Crystal; Symmetry; Functional; Debye temperature θ_D [K]
La₃Au₃As₄; I4̄3d; ML-r²SCAN+rVV10; 237